Within ML-r2SCAN, BaCa2La3Ga3O12 [#14] is found to have an average LTC at 300 K excluding isotope scattering, from r2SCAN Boltzmann transport calculations of 1.58 W/m-K.

Within ML-r²SCAN+rVV10, Fm-3m TiC(100) on Pm-3m NbRh3(111) (remark: this method failed a lab check) is found to have a work of separation per unit area of 3.65 J/m².

ScPSe4 [#2] was studied in ML-r²SCAN+rVV10 (remark: without LO-TO splitting), where its ω_max(Γ) equals 481 cm^-1.

Ba6ZrTi4O16 [#11] was studied in ML-r2SCAN, where its B_0 equals 94 GPa.

Within ML-r²SCAN+rVV10 with HSE06 band edges, the monoclinic ZrSe3(001)/monoclinic BiVO4(010) interface, coincidence cell 2 is found to have a VBO (ZrSe3 relative to BiVO4) of 1.85 eV.

Within ML-r2SCAN, crystalline Ti3Nb on amorphous ZrO2 (remark: a learned potential made the glass; this method failed a lab check) is found to have an EWF of 3.60 eV.

amorphous SiO2/HfO2 with an oxide layer of 75% V and 25% La was studied in ML-r2SCAN (remark: a learned potential made the glass; this method failed a lab check; the HfO2 is largely crystalline), where its V_th shift equals -0.323 V.

Within ML-r²SCAN with HSE06 band edges, the Ti3Rh5/diamond(110) interface (remark: this method failed a lab check) is found to have a Schottky barrier height for electrons of 4.31 eV.

F on Te's site in ZnTe [P63mc] (in the growth that favours it most) was studied in ML-r²SCAN+rVV10 with HSE06 band edges (remark: further charges may be stable), where its formation energy for E_F in the middle of the band gap equals 1.98 eV.

Within ML-r2SCAN, the (11-1) surface plane of CaSe2O7 [#14] is found to have a surface energy of 0.27 J/m².

amorphous Sb37Si11Se52 was studied in ML-r²SCAN+rVV10 (remark: a learned potential made the glass), where its density equals 4.77 g/cm3.

CaLa2PdO6 [P21/c] was studied in ML-r2SCAN (remark: without LO-TO splitting), where its ω_max(Γ) equals 623 cm^-1.

a-P0.54B0.38Sr0.08O0.92N0.72 was studied in ML-r²SCAN+rVV10 (remark: a learned potential made the glass), where its Young's modulus (Y) equals 89 GPa.

Within ML-r2SCAN, KNiCoSe2 [#119] is found to have an elastic shear modulus of 22.7 GPa.

amorphous Sb43Al31Y26 oxynitride with 23% N was studied in ML-r2SCAN (remark: a learned potential made the glass), where its estimated energy gap including band tails equals 2.54 eV.

SrRh6Si4 [#65] was studied in ML-r2SCAN, where its estimated band-gap energy equals 0.00 eV.

BaTaF7 [#11] was studied in ML-r²SCAN0 (remark: without LO-TO splitting), where its ω_max(Γ) equals 680 cm^-1.

A neutral Be vacancy in BeCdTe2 [C2/c] (Be-rich) was studied in ML-r²SCAN+rVV10, where its ΔE_f equals 1.86 eV.

Within ML-r²SCAN+rVV10, the (10-10) surface plane of BSb (boron antimonide) [#186] is found to have an ionization potential (IP) of 4.60 eV.

Mn3Zn4Pd2O14 [Cm] was studied in ML-r2SCAN, where its ε(0) equals 15.0.

Within ML-r2SCAN, MnAl2Zn [P4/mmm] is found to have an elastic shear modulus of 67 GPa.

Within ML-r²SCAN+rVV10 with HSE06 band edges, P63/mmc LiNbO2(0001) on P3221 SiO2(10-10), fit 2 is found to have a VBO (LiNbO2 relative to SiO2) of 4.85 eV.

Within ML-r2SCAN, the (01-18) surface plane of YHf2TiC4 [#166] is found to have an electron work function of 4.04 eV.

The (11-20) surface plane of Cu4Zr7S16 [#160] (from the bulk band edges) was studied in ML-HSE06, where its ionization potential (IP) equals 5.91 eV.

Within ML-DD-RSH-CAM, indium on the erbium site in ErIn2O4I [#123] (remark: further charges may be stable; 4f levels left out) is found to have a donor level (+/0) above E_v of 0.29 eV.

In0.4375Ga0.5625As/In0.25Al0.75As0.5Sb0.5 on InP(001) was studied in ML-HSE06+SOC (remark: this method failed a lab check), where its VBO (In0.4375Ga0.5625As relative to In0.25Al0.75As0.5Sb0.5) equals -0.14 eV.

Within ML-HSE06, a-Ge9Sb8S83 (at.%) (remark: a learned potential made the glass) is found to have an estimated band gap (tail states excluded) of 2.74 eV.

FeAsSe [P21/c] (at 300 K) was studied in ML-r2SCAN, where its isotopically pure κ_ph equals 26.3 W/m-K.

Within ML-r2SCAN, Sr7SnN6 [#148] is found to have a B_0 of 70 GPa.

a-SiO2/a-HfO2 (oxide layer: 50% Rb + 50% Zr, 10.9×10¹⁴ cations/cm²) was studied in ML-r2SCAN (remark: a learned potential made the glass; this method failed a lab check; the HfO2 is largely crystalline), where its V_th shift equals -1.154 V.

Within ML-r²SCAN+rVV10, a-As11Te74S15 (at.%) (remark: a learned potential made the glass) is found to have a formation energy of 0.11 eV per atom.

the cubic Ar(100)/columbite MgNb2O6(010) interface was studied in ML-r²SCAN+rVV10 with HSE06 band edges, where its VBO (Ar relative to MgNb2O6) equals -2.78 eV.